Surrogate-model predictions

Q: What does ML-predicted r²SCAN+rVV10 give for hexagonal C(0001) grown on L12 ScRh3(110)?
A: The work of interfacial separation is 1.17 J m⁻².

Task: estimate the ML-predicted r²SCAN+rVV10 result for cubic RhSi(111) grown on L12 CuAu3(111).
Answer: work of interfacial separation 2.69 J m⁻²

Q: What does ML-predicted r²SCAN+rVV10 give for cubic LaMg2(100) grown on tetragonal FePt(001)?
A: The work of interfacial separation is 3.44 J m⁻².

Task: estimate the ML-predicted r²SCAN+rVV10 result for P63/mmc CuS(0001) on P3121 IrGe4(10-11).
Answer: work of interfacial separation 1.47 J m⁻²

Q: What does ML-predicted r²SCAN+rVV10 give for Fm-3m TaC(100) on Fm-3m Co(111)?
A: The work of interfacial separation is 3.06 J m⁻².

Task: estimate the ML-predicted r²SCAN+rVV10 result for tetragonal Hf3Si2(100) grown on CdSb-type ZnAs(001) (remark: this method failed a lab check: work of separation).
Answer: work of interfacial separation 2.5 J m⁻²

Q: What does ML-predicted r²SCAN+rVV10 give for orthorhombic YGe3(010) grown on trigonal Ac2O3(01-11) (remark: this method failed a lab check: work of separation)?
A: The work of interfacial separation is 1.24 J m⁻².

Q: What does ML-predicted r²SCAN+rVV10 give for fcc Rh(100) grown on orthorhombic FeB(110)?
A: The work of interfacial separation is 4.5 J m⁻².